Rough figures, taken from calculations and perturbed at random

formula  symmetry  system  method  remark  result
α-Al2O3  -  substitutional C on the Al site and substitutional Zr on the Al site side by side  approximate HSE06  C_Al–Zr_Al(0) has rearranged away from the named sites  location of ε(+2/0) above the valence band edge 4.61 eV
ferroelectric orthorhombic HfO2  -  nearest-neighbor pair of a Hf vacancy and Ti in place of one Hf atom  approximate HSE06  the host may rearrange around Ti_Hf–v_Hf(0); Ti_Hf–v_Hf can rearrange into a lower defect; v_Hf(0) can rearrange into a lower defect; the host may rearrange around v_Hf(0); v_Hf can rearrange into a lower defect  stabilization energy of the pair in Ti_Hf(0) + v_Hf(0) → Ti_Hf–v_Hf(0) 0.19 eV
wurtzite AlN  P63mc  Al monovacancy and C on the N sublattice on neighbouring sites  approximate HSE06  C_N–v_Al(+3) can rearrange into a lower defect; C_N–v_Al(+3) may not be converged; C_N–v_Al(+2) can rearrange into a lower defect; C_N–v_Al(+2) may not be converged; C_N–v_Al can rearrange into a lower defect  position of the +3/+2 level above the VBM 1.3 eV
4H-SiC  P63mc  Be on Si's site next to Ti on Si's site  approximate HSE06  -  thermodynamic 0/-1 level above the valence band 0.64 eV
wurtzite GaN  -  C_N-P_N complex  approximate HSE06  -  complex binding energy for total charge -1 -0.1 eV